Properties predicted by machine learning for materials that may not exist (not first-principles results)

Zn4Ge3 (space group Immm, #71) was studied in ML-r2SCAN, where its smallest principal plasma frequency equals 6.00 eV. Within ML-r2SCAN+rVV10, Zn3FePuS6 (space group R-3c, #167) is found to have a smallest principal plasma frequency of 0.28 eV. Within ML-r2SCAN, Zr4CoN2 (space group Cmcm, #63) is found to have a smallest principal plasma frequency of 1.92 eV. FeCoAs6 (space group C2/m, #12) was studied in ML-r2SCAN, where its smallest principal plasma frequency equals 0.44 eV.